Rough figures, taken from calculations and perturbed at random

monoclinic HfO2 (space group P21/c), Sc on Hf's site next to Y on Hf's site; approximate hybrid DFT (HSE06); binding energy (positive if they attract) (Sc_Hf(-1) + Y_Hf(-1) → Sc_Hf–Y_Hf(-2)): 0.08 eV